Approximate values from a learned model for possibly hypothetical materials (not calculations):

Within ML-r2SCAN, Vac_O (q = 0) in CAuO3 (P-1, triclinic) (O-rich chemical potentials) is found to have a formation energy E_f of 2.54 eV.

Within ML-r²SCAN+rVV10, Vac_S (q = 0) in Ga2TeS2 (I4_1md, tetragonal) (S-rich chemical potentials) is found to have a formation energy E_f of 2.65 eV.